Crystal, Symmetry, Functional, "abs. cross section per particle volume (small sphere in water, 400–700 nm) [μm²/μm³]"
trigonal BiAlPO6, P-31c, ML-DFT-r2SCAN, 11.5
orthorhombic Ca2Pb4Zn5, Fmmm, ML-DFT-r2SCAN, 12.7
orthorhombic Ta4VW2Sn2, I222, ML-DFT-r2SCAN, 10.3
monoclinic Pt4AgB, C2/c, ML-DFT-r2SCAN, 19.4
orthorhombic Pd8AlGa2, Immm, ML-DFT-r2SCAN, 18.0
orthorhombic Y2RhPt, Pmc2_1, ML-DFT-r2SCAN, 14.9
monoclinic CaLa2Zn, C2/m, ML-DFT-r2SCAN, 23.0
trigonal InYAg2Sb2, P-3m1, ML-r2SCAN+rVV10, 10.8